Learned estimates of DFT results

ML-r²SCAN gives LaPt2CuP (space group R-3m) an estimated E_g (with SOC) of 0.00 eV.